- (100) KPt4Ge4 surface (I4/m): ML-RPBE carbon adsorption energy calculated with the RPBE functional 3.34 eV
- Co2Mo4C6O3 (R-3m), (11-26) surface: an ML model of the study of adsorption in HSE06+D4 (starting from r2SCAN's structures) HSE06-D4 adsorption energy of CO -2.18 eV
- (102) Co2Si surface (Pnma): an ML model of the study of adsorption in HSE06 (starting from r2SCAN+rVV10's structures) Ead of S using HSE06 -1.89 eV
- (221) Pr6Y2Co4Si2C3 surface (Pmma): ML-RPBE hydrogen adsorption energy calculated with the RPBE functional -0.86 eV
- Na2AsTe (P4/mmm), (210) surface: ML-RPBE hydrogen adsorption energy calculated with the RPBE functional 0.28 eV
- CrSi2 (Pnnm), (100) surface: an ML model of the study of adsorption in HSE06 (starting from r2SCAN's structures) Ead of H using HSE06 -0.35 eV
- Ru7Mn (Fm-3m), (111) surface: ML-r²SCAN ΔE_ads(NH3) at the r²SCAN level -1.02 eV
- (31-1) Si4Zn2O surface (C2/m): ML-r²SCAN ΔE_H* (r2SCAN) -0.64 eV
- (11-26) Yb16Zn3In24Sn21 surface (R-3m): ML-RPBE oxygen adsorption energy calculated with the RPBE functional -1.03 eV
- (001) ZrTiN surface (Pmmn): ML-RPBE nitrogen adsorption energy calculated with the RPBE functional -2.26 eV
- (001) NiPd2Co2 surface (C2): ML-RPBE nitrogen adsorption energy calculated with the RPBE functional 0.78 eV
- C14H40Si6 (P-1), (2-30) surface: ML-RPBE chlorine adsorption energy calculated with the RPBE functional 0.26 eV